# ML estimates for materials that may not exist (not calculations)

(103) NaCuBeGeS<sub>4</sub> surface (I-4) by ML-r²SCAN -> ionization potential 5.2 eV
(010) KBaBAs<sub>2</sub>O<sub>8</sub> surface (Cc) by ML-r²SCAN -> ionization potential 6.5 eV
CrTiSbO6 (P-31c), (10-12) surface by ML-r²SCAN+U -> ionization potential 6.4 eV
(011) BeSiAs<sub>2</sub> surface (Pmc2<sub>1</sub>) by ML-r²SCAN -> ionization potential 5.2 eV
MgZrSe3 (Fddd), (111) surface by ML-r²SCAN+rVV10 -> ionization potential 5.8 eV
(11-20) neodymium indate surface (P6<sub>3</sub>cm) by ML-r²SCAN (remark: 4f levels left out) -> ionization potential 5.8 eV
(13-1) MgScAlSiS<sub>6</sub> surface (C2) by ML-r²SCAN -> ionization potential 6.4 eV
(001) lead tetrafluoride surface (I4/mmm) by ML-r²SCAN+rVV10 -> ionization potential 10.3 eV
Cs2KTaO4 (Cmc21), (100) surface by ML-r²SCAN -> ionization potential 4.2 eV
(100) B<sub>3</sub>As<sub>2</sub>P surface (Imm2) by ML-r²SCAN -> ionization potential 5.4 eV
(20-1) bismuth tantalate surface (P1) by ML-r²SCAN -> ionization potential 6.5 eV
K2CeGe2O7 (Cmc21), (001) surface by ML-r²SCAN -> ionization potential 5.7 eV
(001) BaLaAuS<sub>3</sub> surface (Cmcm) by ML-r²SCAN+rVV10 -> ionization potential 4.8 eV
(001) NaSnO<sub>4</sub> surface (I4<sub>1</sub>/a) by ML-r²SCAN -> ionization potential 6.4 eV
BaCuO<sub>2</sub>(O<sub>2</sub>) (P-1), (001) surface by ML-r²SCAN+U -> ionization potential 4.8 eV
(101) uranyl sulfate surface (P2<sub>1</sub>/c) by ML-r²SCAN+rVV10 -> ionization potential 8.6 eV